Task: estimate the ML-r2SCAN meta-GGA result for VWRh6 (space group P4/mmm).
Answer: interband ε2 (1 eV) 57

Q: What does ML-r2SCAN meta-GGA give for Nb4VMn5 (space group P4/mmm)?
A: The interband ε2 (1 eV) is 36.

Q: What does ML-r2SCAN meta-GGA give for La4Y6Al4In6Au5 (space group Pmma)?
A: The interband ε2 (1 eV) is 33.

Task: estimate the ML-r2SCAN meta-GGA result for Pd2Ti9 (space group Pc).
Answer: interband ε2 (1 eV) 49

Q: What does ML-r2SCAN meta-GGA give for Mn14Si3Ni7Te6As6 (space group I4/mmm)?
A: The interband ε2 (1 eV) is 21.

Task: estimate the ML-r2SCAN meta-GGA result for Pt6Bi5B2 (space group Amm2).
Answer: interband ε2 (1 eV) 46

Task: estimate the ML-r2SCAN meta-GGA result for EuCu2Sb2 (space group I4/mmm).
Answer: interband ε2 (1 eV) 22

Task: estimate the ML-r2SCAN meta-GGA result for Y5RhIn2 (space group Pbam).
Answer: interband ε2 (1 eV) 34

Task: estimate the ML-r2SCAN meta-GGA result for Th2Mg6Zr (space group P6/mmm).
Answer: interband ε2 (1 eV) 46

Q: What does ML-r2SCAN meta-GGA give for Zr7Bi2 (space group P-62m)?
A: The interband ε2 (1 eV) is 41.

Task: estimate the ML-r2SCAN meta-GGA result for Ag5SnAl2 (space group P1).
Answer: interband ε2 (1 eV) 53

Q: What does ML-r2SCAN meta-GGA give for CoNiSe2 (space group Pmn21)?
A: The interband ε2 (1 eV) is 29.

Q: What does ML-r2SCAN meta-GGA give for LaCu2Si (space group Cmcm)?
A: The interband ε2 (1 eV) is 22.

Q: What does ML-r2SCAN meta-GGA give for Hf6Fe5 (space group Immm)?
A: The interband ε2 (1 eV) is 26.

Task: estimate the ML-r2SCAN meta-GGA result for PtZr5Ru6 (space group Immm).
Answer: interband ε2 (1 eV) 32

Q: What does ML-r2SCAN meta-GGA give for MoSi62Sb (space group R3m)?
A: The interband ε2 (1 eV) is 1.8.

Task: estimate the ML-r2SCAN meta-GGA result for HfZn9Fe2Cu2Ag10 (space group R-3).
Answer: interband ε2 (1 eV) 54

Task: estimate the ML-r2SCAN meta-GGA result for MgNi3Ba3 (space group Cm).
Answer: interband ε2 (1 eV) 25

Task: estimate the ML-r2SCAN meta-GGA result for Zn2Co3Tc8B6Rh (space group Pccm).
Answer: interband ε2 (1 eV) 49

Q: What does ML-r2SCAN meta-GGA give for Ba2PdZn5 (space group Cmcm)?
A: The interband ε2 (1 eV) is 46.

Task: estimate the ML-r2SCAN meta-GGA result for NbWRh6 (space group Fmmm).
Answer: interband ε2 (1 eV) 58

Q: What does ML-r2SCAN meta-GGA give for ZnRu2Ga2 (space group P4/mbm)?
A: The interband ε2 (1 eV) is 34.

Task: estimate the ML-r2SCAN meta-GGA result for Mg2Pd4Te3Sn (space group P-4m2).
Answer: interband ε2 (1 eV) 21

Task: estimate the ML-r2SCAN meta-GGA result for Ta2Nb5Zn6 (space group R-3m).
Answer: interband ε2 (1 eV) 47